{"compound": "Rb2HgGeSe4", "space_group": "I-42m", "method": "ML-r2SCAN+rVV10", "predicted direct band gap [eV]": 1.92}
{"compound": "Li2Mn6VMo3O12", "space_group": "P-1", "method": "ML-r2SCAN+U", "predicted direct band gap [eV]": 1.28}
{"compound": "calcium dysprosium titanium oxide Ca3Dy2Ti3O12", "space_group": "Ia-3d", "method": "ML-HSE06", "remark": "4f levels left out", "predicted direct band gap [eV]": 5.46}
{"compound": "ZnGa2TeO6", "space_group": "C2/c", "method": "ML-r2SCAN", "predicted direct band gap [eV]": 3.37}
{"compound": "PbSnS4", "space_group": "P2/c", "method": "ML-r2SCAN", "predicted direct band gap [eV]": 0.78}
{"compound": "Cs9Mg8Zn3Sb4O27", "space_group": "P1", "method": "ML-r2SCAN+U", "predicted direct band gap [eV]": 0.74}
{"compound": "LaYGe2N6", "space_group": "P1", "method": "ML-r2SCAN", "predicted direct band gap [eV]": 2.51}
{"compound": "Hf3Te3H4C9S16", "space_group": "C2/c", "method": "ML-r2SCAN", "predicted direct band gap [eV]": 1.51}
{"compound": "YbCoO3", "space_group": "P4/nmm", "method": "ML-r2SCAN", "predicted direct band gap [eV]": 0.42}
{"compound": "lead vanadium oxide PbVO4", "space_group": "P-421m", "method": "ML-r2SCAN+U", "predicted direct band gap [eV]": 0.89}
{"compound": "strontium aluminum oxide Sr4Al6O13", "space_group": "C2", "method": "ML-r2SCAN", "predicted direct band gap [eV]": 4.03}
{"compound": "KTbH3ScP2O10", "space_group": "C2", "method": "ML-r2SCAN", "remark": "4f levels left out", "predicted direct band gap [eV]": 5.79}
{"compound": "Ca2Sb2O7 (calcium pyroantimonate)", "space_group": "P41212", "method": "ML-r2SCAN", "predicted direct band gap [eV]": 2.74}
{"compound": "barium aluminum niobium oxide Ba4AlNbO8", "space_group": "P21/c", "method": "ML-HSE06", "predicted direct band gap [eV]": 4.75}
{"compound": "KSr2TeO6", "space_group": "Cmc21", "method": "ML-HSE06", "predicted direct band gap [eV]": 1.60}
{"compound": "thallium bismuth gallium oxide TlBi24Ga7O48", "space_group": "Cm", "method": "ML-r2SCANh", "predicted direct band gap [eV]": 2.95}
{"compound": "Cs3MnCuSnF10", "space_group": "P42/nnm", "method": "ML-r2SCAN", "predicted direct band gap [eV]": 0.65}
{"compound": "Nb8B8O31S", "space_group": "Cm", "method": "ML-r2SCAN", "predicted direct band gap [eV]": 2.04}
{"compound": "barium lead sulfide BaPbS3", "space_group": "Pnma", "method": "ML-HSE06", "predicted direct band gap [eV]": 1.16}
{"compound": "calcium niobium tungsten oxide Ca2NbWO6", "space_group": "P21/c", "method": "ML-HSE06", "predicted direct band gap [eV]": 1.33}
{"compound": "CdZnAsCl", "space_group": "Pna21", "method": "ML-HSE06", "predicted direct band gap [eV]": 2.06}
{"compound": "strontium lanthanum scandium oxide Sr2LaScO5", "space_group": "P21212", "method": "ML-PBEsol", "predicted direct band gap [eV]": 3.30}
{"compound": "Si4S", "space_group": "P3121", "method": "ML-HSE06", "predicted direct band gap [eV]": 1.11}
{"compound": "BaSO4 (barium sulphate)", "space_group": "Cmcm", "method": "ML-r2SCAN", "predicted direct band gap [eV]": 6.62}